Estimates for ideal, clean interfaces

Im-3m Nb(110) on I41/amd YSi2(101) | ML-predicted r2SCAN+rVV10 | work of separation (WoS) 3.44 J/m^2
cubic PrB6(111)/SiO2(110) [I-42d] junction | ML-predicted r2SCAN+rVV10 (remark: this method failed a lab check: work of separation) | work of separation (WoS) 1.42 J/m^2
Pm-3m FeRh(111) on Fm-3m TaN(100) | ML-predicted r2SCAN+rVV10 | work of separation (WoS) 2.79 J/m^2
R-3 ZnGeO3(0001) on Fddd Ag2SO4(001) | ML-predicted r2SCAN+rVV10 | work of separation (WoS) 0.71 J/m^2
orthorhombic Pd2B(101)/orthorhombic RuP2(010) junction | ML-predicted r2SCAN+rVV10 (remark: this method failed a lab check: work of separation) | work of separation (WoS) 2.52 J/m^2
tetragonal SnO2(100)/cubic PbS(100) junction | ML-predicted r2SCAN+rVV10 | work of separation (WoS) 0.43 J/m^2
trigonal Ti2O(10-10)/cubic Sc3InN(110) junction | ML-predicted r2SCAN+rVV10 | work of separation (WoS) 2.82 J/m^2
rocksaline MgMoN2(0001)/monoclinic CaGa4O7(110) junction | ML-predicted r2SCAN+rVV10 | work of separation (WoS) 2.25 J/m^2
Ca(111) on a B-terminated aluminium diboride-structured TaB2(0001) substrate | ML-predicted r2SCAN+rVV10 (remark: this method has passed no lab check, and failed one on pairs that react) | interfacial cleavage energy 2.96 J/m^2
hexagonal V2AlC(0001)/wolframite NiWO4(120) junction | ML-predicted r2SCAN+rVV10 (remark: this method failed a lab check: work of separation) | work of separation (WoS) 2.81 J/m^2
Fd-3m Bi2Ir2O7(100) on P21/m NbSe3(001) | ML-predicted r2SCAN+rVV10 | work of separation (WoS) 0.7 J/m^2
cubic TmMg(100)/cubic TiC(100) junction | ML-predicted r2SCAN+rVV10 | work of separation (WoS) 2.55 J/m^2